A fitted model's guesses for real and hypothetical materials

With ML-r²SCAN+rVV10, we obtain for amorphous Fe88Co12 oxide (remark: a learned potential made the glass) a Young's modulus of 105 GPa.
Calculations on the tetragonal Nb<sub>5</sub>Si<sub>2</sub>Sb(112) surface [I4/mcm] with ML-r²SCAN yield a work function of 3.78 eV.
Calculations on the orthorhombic Dy<sub>3</sub>Mg<sub>4</sub>Si<sub>4</sub>(105) surface [Immm] with ML-r²SCAN yield a surface energy of 1.05 J/m².
With ML-r²SCAN+rVV10, we obtain for SrCN<sub>2</sub>(01-12) covered by Zr(10-11) (remark: this method failed a lab check) a work of separation of 1.31 J/m².
Calculations on tetragonal Ti<sub>4</sub>CrIr<sub>3</sub> [P4/mmm] with ML-r²SCAN yield a shear modulus of 81 GPa.
Calculations on vanadium replacing La in rhombohedral lanthanum oxide fluoride [R-3m] with ML-HSE (remark: further charges may be stable) yield a transition level above valence band (0/-1) of 4.19 eV.
With ML-r²SCAN, we obtain for Na2YRu4P4 [I4/mmm] a shear modulus of 53 GPa.
With ML-r²SCAN+rVV10, we obtain for amorphous Hf<sub>23.7</sub>Te<sub>9.7</sub>O<sub>66.7</sub> (remark: a learned potential made the glass) a Young's modulus of 101 GPa.
Calculations on monoclinic Ta<sub>2</sub>TeS<sub>2</sub> [P2<sub>1</sub>/c] with ML-optB88-vdW yield an estimated band gap of 0.00 eV.
With ML-RPBE, we obtain for the tetragonal CoFeAlSe<sub>4</sub>(110) surface [P4<sub>1</sub>22] an adsorption energy of H by RPBE of 0.00 eV.
Calculations on ScTa on amorphous HfO2 with ML-r²SCAN (remark: a learned potential made the glass) yield a unrelaxed work of separation of 3.89 J/m².
With ML-r²SCAN, we obtain for the triclinic CaNbO<sub>4</sub>(100) surface [P-1] (from the bulk band edges) an ionization potential of 7.05 eV.
With ML-r²SCAN with HSE06 band edges, we obtain for the O vacancy in orthorhombic BaLa<sub>2</sub>O<sub>4</sub> [Pnma] (remark: further charges may be stable) a transition level above valence band (+1/0) of 4.25 eV.
Calculations on ML BiOCl contacted by Os(0001) with ML-r²SCAN+rVV10 yield a unrelaxed work of separation of 0.46 J/m².
With ML-r²SCAN+rVV10, we obtain for amorphous Si<sub>25.4</sub>Ti<sub>5.4</sub>Na<sub>5</sub>O<sub>64.2</sub> (remark: a learned potential made the glass) a density of 2.43 g/cm³.
Calculations on Fm-3m HfO2(110) on I-42d AgInS2(110) with ML-r²SCAN+rVV10 with HSE06 band edges yield a valence offset (film less substrate) of -2.01 eV.